Estimated by a model fitted to DFT

- monoclinic HfO2, C on O's site next to W on Hf's site: estimated HSE06 fixed-charge binding energy (q = 0) 2.81 eV
- 4H-SiC, Pd_Si-Pt_Si pair: ML-estimated HSE06 binding energy (positive if they attract) (Pd_Si(-2) + Pt_Si(-1) → Pd_Si–Pt_Si(-3)) -0.38 eV
- bixbyite In2O3 (Ia-3), nearest-neighbour pair of one Y atom in place of a host In atom and the F interstitial: ML-predicted HSE06 binding energy for Y_In(0) + F_i(-1) → Y_In–F_i(-1) 0.5 eV
- wurtzite AlN (P63mc), Fe_Al-Ga_N pair: ML-estimated HSE06 binding energy (Fermi level at the valence band's top) 0.69 eV
- germanium, P_Ge-Ti_Ge pair: ML-HSE06 binding energy in the neutral charge state 0.24 eV
- wurtzite GaN, Mn on Ga's site next to Re on Ga's site: ML-predicted HSE06 binding energy for Mn_Ga(0) + Re_Ga(+2) → Mn_Ga–Re_Ga(+2) 0.72 eV
- monoclinic ZrO2, Cl-on-O substitution in the first coordination shell of one Mn atom in place of a host Zr atom: ML-HSE06 equilibrium binding energy at mid-gap 1.06 eV
- α-quartz SiO2, interstitial Cu next to interstitial Cu: surrogate HSE06 complex binding energy, Cu_i(-1) + Cu_i(+1) → Cu_i–Cu_i(0) 2.58 eV